Surrogate-model predictions

When YB6(110) (Pm-3m) covered by ZrGe2(021) (Cmcm) is calculated with surrogate r2SCAN+rVV10, the work per unit area to separate the interface into two free surfaces is 2.1 J/m^2. We ran surrogate r2SCAN+rVV10 on ZrO2(111) (Fm-3m) covered by NbAu2(10-10) (P6/mmm) (remark: this method failed a lab check: work of separation) and found that its work per unit area to separate the interface into two free surfaces is 2.2 J/m^2. When InS(100) (Pnnm) covered by LiPb(11-20) (R-3m) is calculated with surrogate r2SCAN+rVV10 (remark: this method failed a lab check: work of separation), the work per unit area to separate the interface into two free surfaces is 0.5 J/m^2. We ran surrogate r2SCAN+rVV10 on I4/mcm W5Si3(101) on P63/mmc Mg(10-10) and found that its work per unit area to separate the interface into two free surfaces is 2.6 J/m^2. We ran surrogate r2SCAN+rVV10 on Nb2O5(100) (C2/c) covered by RbLuO2(0001) (R-3m) and found that its work per unit area to separate the interface into two free surfaces is 0.6 J/m^2. When P63/mmc AlTi4N3(0001) on F-43m AlP(111)A is calculated with surrogate r2SCAN+rVV10 (remark: this method failed a lab check: work of separation), the work per unit area to separate the interface into two free surfaces is 3 J/m^2. When BAs(111)A (F-43m) covered by CaZn2P2(0001) (P-3m1) is calculated with surrogate r2SCAN+rVV10, the work per unit area to separate the interface into two free surfaces is 0.5 J/m^2. We ran surrogate r2SCAN+rVV10 on Pnma BaH2(001) on I4/mmm Ca4As2O(101) and found that its work per unit area to separate the interface into two free surfaces is 0.9 J/m^2. When Ag2SeO4(001) (Fddd) covered by BaAg5(0001) (P6/mmm) is calculated with surrogate r2SCAN+rVV10 (remark: this method failed a lab check: work of separation), the work per unit area to separate the interface into two free surfaces is 1.5 J/m^2. We ran surrogate r2SCAN+rVV10 on Ag(100) (Fm-3m) covered by ZrH2(112) (I4/mmm) and found that its work per unit area to separate the interface into two free surfaces is 1.9 J/m^2. When TiN(100) (Fm-3m) covered by Zr(10-11) (P63/mmc) is calculated with surrogate r2SCAN+rVV10, the work per unit area to separate the interface into two free surfaces is 3.5 J/m^2. We ran surrogate r2SCAN+rVV10 on ZrO2(100) (P42/nmc) covered by YIr2(110) (Fd-3m) (remark: this method failed a lab check: work of separation) and found that its work per unit area to separate the interface into two free surfaces is 2.1 J/m^2.